# Predictions of a model fitted to DFT for possibly hypothetical materials (not first-principles results)

Calculations on CaBe3Cd3O6(OH)Br (P-3m1) with ML-HSE06+D3 yield a predicted fundamental gap including spin–orbit effects of 3.19 eV.
Calculations on P3121 BaZnO2(10-10) on P63mc CdS(11-20) with ML-r²SCAN+rVV10 yield an interface dipole barrier of -1.16 eV.
Calculations on Na5CoO2Se (P4/mmm) with ML-r²SCAN and HSE06 yield an ω_LO,max of 786 cm-1.
With ML-r2SCAN meta-GGA, we obtain for Sc4GeSiN (Cmcm) a density of electronic states at ε_F of 0.675 per eV per atom.